# Approximate values from a learned model for possibly hypothetical materials (not first-principles results)

compound	method	remark	effective work function (EWF) [eV]
a-Al$_2$O$_3$ covered by crystalline Cr$_3$MoN$_4$	ML-r2SCAN	a learned potential made the glass; this method failed a lab check	3.9
a-HfO$_2$ covered by largely disordered Nb$_3$Pb	ML-r2SCAN	a learned potential made the glass; this method failed a lab check	3.8
a-ZrO$_2$ covered by crystalline RuTc, with 4.5 O/nm² at the interface	ML-r2SCAN	a learned potential made the glass; this method failed a lab check	4.7
Mn on amorphous ZrO2	ML-r2SCAN	a learned potential made the glass; this method failed a lab check	4.2